Q: What does ML-r2SCAN give for BaCaMg2F8 in I-4?
A: The hole density of states mass is 20 m_e.

Q: What does ML-r²SCAN+U give for tetragonal LiMgRhF6 in P42nm?
A: The hole density of states mass is 24 m_e.

Task: estimate the ML-r2SCAN result for triclinic Zn4TiSn3Si4O20 in P-1.
Answer: hole density of states mass 7 m_e

Task: estimate the ML-r2SCAN result for triclinic RbCl2F7 in P-1.
Answer: hole density of states mass 16 m_e

Task: estimate the ML-r2SCAN result for tetragonal Ba2UO4 in I4/mmm.
Answer: hole density of states mass 6 m_e

Q: What does ML-r2SCAN give for monoclinic Ca3Ga2N4 in C2/m?
A: The hole density of states mass is 1.8 m_e.

Task: estimate the ML-r²SCAN+U result for La2SrTiO6 in P-1.
Answer: hole density of states mass 7 m_e

Q: What does ML-r²SCAN+rVV10 give for tetragonal CsK2Ca2I7 in I4/mmm?
A: The hole density of states mass is 5 m_e.

Task: estimate the ML-r²SCAN+rVV10 result for trigonal Ag2TeF4 in P31c.
Answer: hole density of states mass 8 m_e

Task: estimate the ML-r²SCAN+rVV10 result for monoclinic C18H14N4OS in P21.
Answer: hole density of states mass 9 m_e

Q: What does ML-r2SCAN give for tetragonal RbAg2Ca2F7 in I4/mmm?
A: The hole density of states mass is 13 m_e.

Q: What does ML-r2SCAN give for rhombohedral Na3Rh3SiO8 in R-3m?
A: The hole density of states mass is 10 m_e.

Task: estimate the ML-r²SCAN+rVV10 result for triclinic C34H30O8 in P-1.
Answer: hole density of states mass 8 m_e

Q: What does ML-r2SCAN give for monoclinic K2AlCu2BiF12 in C2/c?
A: The hole density of states mass is 16 m_e.

Task: estimate the ML-r²SCAN+rVV10 result for BaSb2S4 in Cc.
Answer: hole density of states mass 2.6 m_e

Q: What does ML-r2SCAN give for orthorhombic Zn2SiS4 in Pnma?
A: The hole density of states mass is 1.9 m_e.